Estimated by a model fitted to DFT

Calculations on a Ge–Ti defect pair (Ge$_{C}$–Ti$_{Si}$) in 4H-SiC with ML-predicted HSE06 (remark: shallow levels aren't counted) yield a transition level ε(+1/0) measured from the VBM of 0.56 eV.
With estimated HSE06, we obtain for a Be–Mg defect pair (Be$_{Al}$–Mg$_{Al}$) in corundum (Al$_{2}$O$_{3}$) a pair binding energy for Be$_{Al}^{×}$ + Mg$_{Al}$′ → (Be$_{Al}$-Mg$_{Al}$)′ (positive if bound) of 0.22 eV.
With ML-HSE06, we obtain for a Sb–Si defect pair (Sb$_{Ga}$–Si$_{O}$) in monoclinic Ga$_{2}$O$_{3}$ a pair binding energy for neutral pair from neutral constituents (positive if bound) of 2.17 eV.
Calculations on In migration by the vacancy mechanism in ZnSe in F-43m (zinc-blende, on Zn's site, paired with a vacancy of Zn, charge -1) with estimated r2SCAN yield a migration barrier of 1.53 eV.